{"compound": "Sc3Cu4Ge2", "space_group": "P-62m", "system": "neutral Cu vacancy, Cu-rich", "method": "ML-r²SCAN", "energy of formation [eV]": 1.02}